Within ML-DFT-r2SCAN, RaCaZnP2 (Cmc21) is found to have an electronic permittivity of 8.8.
Within ML-r2SCAN+U and HSE06, LaDyCo2O6 (lanthanum dysprosium cobalt oxide) (Pnma) is found to have an electronic permittivity of 5.72.
Within ML-DFT-r2SCAN, Cs3RbW2O8 (C2/m) is found to have an electronic permittivity by r2SCAN of 2.68.
Within ML-DFT-r2SCAN, CaBi2O4 (calcium bismuth oxide) (Pbcm) is found to have an electronic permittivity by r2SCAN of 4.62.